Machine-learning estimates, not calculations

## film of L12 CuAu3(111) on monoclinic MoO2(10-1)
estimated r²SCAN+rVV10 results
work of separation: 0.9 J/m2

## Pbam Bi2Al4O9(010) on P4/nmm BiOF(001)
estimated r²SCAN+rVV10 results
work of separation: 0.21 J/m2